formula & symmetry & theory & bulk elastic modulus [GPa] \\
\hline
HoZrCo$_{4}$ & F$\bar{4}$3m & ML-GGA-PBEsol & 172 \\